Estimates for ideal, clean interfaces

Compound, Method, Remark, Work of separation per unit area [J m-2]
cubic YH₂(111)/marcasite-type CuSe₂(101), estimated r²SCAN+rVV10, -, 2.38
Fm-3m Ag(110) on P4/mbm Ta3B2(110), estimated r²SCAN+rVV10, -, 2.89
fcc Rh(100)/rhombohedral RbSmO₂(10-14), estimated r²SCAN+rVV10, this method failed a lab check: work of separation, 1.33
cubic NbC(100)/α-Ti₃SiC₂(10-12), estimated r²SCAN+rVV10, -, 2.95